{"formula": "Si0.0625Ge0.875Sn0.0625/GeSn (9.375% Sn) on a (110) Ge substrate", "xc": "ML-HSE06 + spin-orbit coupling", "remark": "this method failed a lab check", "CBO (Ge0.90625Sn0.09375 − Si0.0625Ge0.875Sn0.0625) [eV]": -0.1}